Learned estimates of DFT results for possibly hypothetical materials (not simulated directly)

[ML-r2SCAN] LaVCoSb2 (space group Pmm2, #25), (110) face: E_vac − EF = 3.80 eV
[ML-HSE06 + SOC] GaAs0.8125Sb0.1875/ZnSe interface grown on GaAs(001) (remark: this method failed a lab check): conduction-band edge of ZnSe above that of GaAs0.8125Sb0.1875 = 0.10 eV
[an ML model of a dielectric-dependent hybrid + SOC] PbSnO3/SrTiO3 interface grown on SrTiO3(001) (remark: this method failed a lab check): conduction-band edge of SrTiO3 above that of PbSnO3 = -0.09 eV
[ML-r2SCAN with HSE06's shift] a-Si-B-O-N (cation ratio Si:B = 89:11, N/(N+O) = 0.84) (remark: a learned potential made the glass; this method failed a lab check): predicted optical band gap (Tauc) = 4.56 eV